compound, symmetry, case, theory, remark, result
AuCa2Sb, Fm-3m, Te_Sb, ML-r²SCAN+rVV10 with HSE06 band edges, further charges may be stable, transition level above valence band (+1/0) 0.3 eV
Bi7RhSi8O28, P1, "(001) surface, from the bulk band edges", ML-HSE, -, ionization potential 5.8 eV